Estimated by a model fitted to DFT

A defect pair of lithium incorporated on the gallium sublattice and beryllium at an interstitial site (Li_Ga–Be_i) in β-gallium oxide in #12 was studied in estimated DFT-HSE06, where its E_b for neutral pair from neutral constituents (energy released on pairing) equals 8.09 eV.
Within ML-DFT-HSE06, a defect pair of lutetium incorporated on the hafnium sublattice and phosphorus incorporated on the hafnium sublattice (LuHf–PHf) in monoclinic hafnium oxide in #14 is found to have an E_b for Lu_Hf^{-} + P_Hf^{-} → (Lu_Hf-P_Hf)^{2-} (energy released on pairing) of 0.04 eV.
Within estimated DFT-r2SCAN, migration of the W_Al–Vac_Al pair in θ-alumina in #12 (charge state 0) is found to have a migration barrier of 3.04 eV.
Within ML-DFT-r2SCAN, diffusion of interstitial antimony in α-quartz silica in #154 (charge state +1) is found to have a migration barrier of 0.63 eV.